{"compound": "ZnInAsS", "space_group": "R3m", "system": "(10-14) surface", "method": "ML-r2SCAN meta-GGA", "γ_surf [J m⁻²]": 0.54}
{"compound": "ScV4(10-10) slab", "space_group": "R-3m, No. 166", "method": "ML-r2SCAN meta-GGA", "γ_surf [J m⁻²]": 1.92}
{"compound": "Ta2Ru5GaB2", "space_group": "P4/mbm", "system": "(100) surface", "method": "ML-r2SCAN meta-GGA", "γ_surf [J m⁻²]": 2.98}
{"compound": "La2Al3(201) slab", "space_group": "Cmce, No. 64", "method": "ML-r2SCAN meta-GGA", "γ_surf [J m⁻²]": 1.01}